Surrogate-model predictions

{"compound": "4H-SiC", "space_group": "P63mc", "system": "Ga on Si's site next to vanadium (V, which isn't a vacancy) on Si's site", "method": "ML-predicted HSE06", "remark": "shallow levels aren't counted", "double acceptor level (-/2-) above Ev [eV]": 2.56}
{"compound": "monoclinic HfO2", "space_group": "P21/c", "system": "Fe on Hf's site next to Sr on Hf's site", "method": "ML-estimated HSE06", "remark": "shallow levels aren't counted", "triple acceptor level (2-/3-) above Ev [eV]": 1.92}